Neural-network predictions for possibly hypothetical materials.

Compound	Theory	Remark	Barrier height Φ_Bn [eV]
monolayer WSSe (Se side down) on a hafnium ditelluride electrode	ML-r2SCAN+rVV10 with HSE06 band edges	this method failed a lab check	1.53
monolayer WSi2N4 on a tantalum carbide (100) electrode	ML-r2SCAN+rVV10 with HSE06 band edges	this method failed a lab check	0.39
monolayer palladium diselenide on a ruthenium(10-11) electrode	ML-r2SCAN+rVV10 with HSE06 band edges	this method failed a lab check	1.14
monolayer ZrS2 on RuO2(110)	ML-r2SCAN+rVV10 with HSE06 band edges	this method failed a lab check	0.60